Estimates from a network trained on simulations for real and hypothetical materials:

When YMoN₃ (R3c) (at a temperature of 300 K) is calculated with ML-DFT (r2SCAN), the lattice component of thermal conductivity (κl) is 6.2 W m⁻¹ K⁻¹. We ran ML-DFT (r2SCAN) on SrMg₄O₅ (Immm) (at a temperature of 300 K) and found that its lattice component of thermal conductivity (κl) is 5.4 W m⁻¹ K⁻¹. We ran ML-r2SCAN+rVV10 on C₃H₃NO₂S₂ (P2₁/c) (at a temperature of 300 K) and found that its lattice component of thermal conductivity (κl) is 1.37 W m⁻¹ K⁻¹. When CaCd₇O₈ (P3m1) (at a temperature of 300 K) is calculated with ML-DFT (r2SCAN), the lattice component of thermal conductivity (κl) is 7.0 W m⁻¹ K⁻¹.